# Predictions of a model fitted to DFT for known or invented materials

ML-r2SCAN shifted to the HSE06 gap run on K2Hg3F8 (space group C2/m) finished: direct absorption onset at α = 10 μm⁻¹ = 5.62 eV
ML-r2SCAN shifted to the HSE06 gap run on CuGd2TiO6 (space group P2_1/c, #14) finished: direct absorption onset at α = 10 μm⁻¹ = 3.50 eV
ML-r2SCAN shifted to the HSE06 gap run on RbAg2AsO4 (space group I-42m, #121) finished: direct absorption onset at α = 10 μm⁻¹ = 4.33 eV
ML-r2SCAN+rVV10 shifted to the HSE06 gap run on RbNaZn2As2 (space group P3m1) finished: direct absorption onset at α = 10 μm⁻¹ = 2.09 eV
ML-r2SCAN+rVV10 shifted to the HSE06 gap run on K2TcH10C6ClO7 (space group P2_1, #4) finished: direct absorption onset at α = 10 μm⁻¹ = 4.52 eV
ML-r2SCAN+rVV10 shifted to the HSE06 gap run on NaLiPaS3 (space group P-1, #2) finished: direct absorption onset at α = 10 μm⁻¹ = 3.77 eV
ML-r2SCAN shifted to the HSE06 gap with spin–orbit coupling run on YNaPb2As2 (space group P4_12_12, #92) finished: direct absorption onset at α = 10 μm⁻¹ = 1.22 eV
ML-r2SCAN+rVV10 shifted to the HSE06 gap run on K14At2I3BrO4 (space group P2_1/m, #11) finished: direct absorption onset at α = 10 μm⁻¹ = 4.66 eV
ML-r2SCAN+rVV10 shifted to the HSE06 gap run on CsTl3Br8 (space group P-3m1) finished: direct absorption onset at α = 10 μm⁻¹ = 2.93 eV
ML-r2SCAN shifted to the HSE06 gap run on Pu2TcS3I3 (space group F-43m, #216) finished: direct absorption onset at α = 10 μm⁻¹ = 1.77 eV
ML-r2SCAN+rVV10 shifted to the HSE06 gap run on YAlS3 (space group Ama2, #40) finished: direct absorption onset at α = 10 μm⁻¹ = 4.15 eV
ML-r2SCAN shifted to the HSE06 gap run on NaSbF6 (space group Fm-3m, #225) finished: direct absorption onset at α = 10 μm⁻¹ = 8.79 eV
ML-r2SCAN shifted to the HSE06 gap run on YAuSnSeS2 (space group Cmcm, #63) finished: direct absorption onset at α = 10 μm⁻¹ = 2.13 eV
ML-r2SCAN shifted to the HSE06 gap run on ScPaCrO5 (space group C2/c, #15) finished: direct absorption onset at α = 10 μm⁻¹ = 3.35 eV
ML-r2SCAN shifted to the HSE06 gap with spin–orbit coupling run on CsRbCa2Tl2Cl12 (space group P-1, #2) finished: direct absorption onset at α = 10 μm⁻¹ = 3.80 eV
ML-r2SCAN shifted to the HSE06 gap run on SrGa(BO3)F2 (space group P6_3/m, #176) finished: direct absorption onset at α = 10 μm⁻¹ = 8.31 eV